ML-DFT-HSE06 predicts that In2MnS2Te2 in No. 5 has a high-frequency dielectric constant of 6.7.
ML-DFT-r2SCAN predicts that In3Ga8AsP12 in P1 has an electronic contribution to the dielectric constant from r2SCAN of 11.
ML-DFT-HSE06 gives AlCsF4 in No. 189 a high-frequency dielectric constant of 2.0.
ML-DFT-HSE06 gives H2O3Si2 in No. 150 a high-frequency dielectric constant of 2.3.